* Sr3Ce2TiP6 (space group C2/m): ML-r2SCAN + spin-orbit coupling spin-splitting coefficient αCB 0.0000 eV Å
* NbOF3 (space group Pnn2): ML-r2SCAN + spin-orbit coupling spin-splitting coefficient αCB 0.0870 eV Å
* SrTh2GeNb2O12 (space group C2/c): ML-r2SCAN + spin-orbit coupling spin-splitting coefficient αCB 0.0000 eV Å
* Cs2HF (space group P4/nmm): ML-r2SCAN + spin-orbit coupling spin-splitting coefficient αCB 0.0000 eV Å
* monoclinic C₂H₄N₈O₂Ba₂ (space group P2₁/c): ML-r2SCAN + spin-orbit coupling spin-splitting coefficient αCB 0.0000 eV Å
* CsCa3Y7MnTe15 (space group P-1): ML-r2SCAN + spin-orbit coupling spin-splitting coefficient αCB 0.0000 eV Å
* monoclinic Y₂ZnSe₄ (space group P2₁/m): ML-r2SCAN + spin-orbit coupling spin-splitting coefficient αCB 0.0000 eV Å
* orthorhombic AlSb(SO₄)₂ (space group Pmn2₁): ML-r2SCAN + spin-orbit coupling spin-splitting coefficient αCB 0.1500 eV Å
* RaBiF5 (space group C2/c): ML-r2SCAN + spin-orbit coupling spin-splitting coefficient αCB 0.0000 eV Å
* trigonal KLaMgBr₆ (space group P3̄1c): ML-r2SCAN + spin-orbit coupling spin-splitting coefficient αCB 0.0000 eV Å
* orthorhombic RbSrAlF₆ (space group Imma): ML-r2SCAN + spin-orbit coupling spin-splitting coefficient αCB 0.0000 eV Å
* monoclinic Ag₂ZrF₆ (space group P2₁/m): ML-r2SCAN + spin-orbit coupling spin-splitting coefficient αCB 0.0000 eV Å
* orthorhombic CsH₂CoI (space group Pmma): ML-r2SCAN + spin-orbit coupling spin-splitting coefficient αCB 0.0000 eV Å
* orthorhombic MgTeS₃ (space group P2₁2₁2₁): ML-r2SCAN + spin-orbit coupling spin-splitting coefficient αCB 0.2662 eV Å
* Sc2SiO5 (space group Pnma): ML-r2SCAN + spin-orbit coupling spin-splitting coefficient αCB 0.0000 eV Å
* Rb6Li3Nb3Se8S4 (space group Fddd): ML-r2SCAN + spin-orbit coupling spin-splitting coefficient αCB 0.0000 eV Å
* B20H16Cl8I4O4 (space group P-1): ML-r2SCAN + spin-orbit coupling spin-splitting coefficient αCB 0.0000 eV Å
* triclinic Ca₁₁Ga₆Sb₁₂As₄ (space group P1): ML-r2SCAN + spin-orbit coupling spin-splitting coefficient αCB 0.2366 eV Å
* hexagonal BeIn₂As₂ (space group P6₃/mmc): ML-r2SCAN + spin-orbit coupling spin-splitting coefficient αCB 0.0000 eV Å
* triclinic NaFeB₂O₅ (space group P1̄): ML-r2SCAN + spin-orbit coupling spin-splitting coefficient αCB 0.0000 eV Å
* triclinic CuGaCRhCl₄ (space group P1̄): ML-r2SCAN + spin-orbit coupling spin-splitting coefficient αCB 0.0000 eV Å
* monoclinic Mg₂CoBr₂Cl (space group C2/c): ML-r2SCAN + spin-orbit coupling spin-splitting coefficient αCB 0.0000 eV Å
* monoclinic CaBaVO₄F (space group C2/c): ML-r2SCAN + spin-orbit coupling spin-splitting coefficient αCB 0.0000 eV Å
* orthorhombic NbBr₂F₂ (space group Immm): ML-r2SCAN + spin-orbit coupling spin-splitting coefficient αCB 0.0000 eV Å
* monoclinic zirconium tetrabromide (ZrBr₄) (space group P2/c): ML-r2SCAN + spin-orbit coupling spin-splitting coefficient αCB 0.0000 eV Å
* triclinic AuP₁₀ (space group P1̄): ML-r2SCAN + spin-orbit coupling spin-splitting coefficient αCB 0.0000 eV Å
* triclinic Sn₂(SO₄)₃ (space group P1̄): ML-r2SCAN + spin-orbit coupling spin-splitting coefficient αCB 0.0000 eV Å
* monoclinic SrSi(PO₄)₂ (space group C2/m): ML-r2SCAN + spin-orbit coupling spin-splitting coefficient αCB 0.0000 eV Å
* monoclinic AsP₅O₁₅ (space group P2₁/m): ML-r2SCAN + spin-orbit coupling spin-splitting coefficient αCB 0.0000 eV Å
* monoclinic PH₂₇C₁₃N₄ (space group C2/c): ML-r2SCAN + spin-orbit coupling spin-splitting coefficient αCB 0.0000 eV Å
* triclinic K₂PuTe₇W₂O₃₀ (space group P1̄): ML-r2SCAN + spin-orbit coupling spin-splitting coefficient αCB 0.0000 eV Å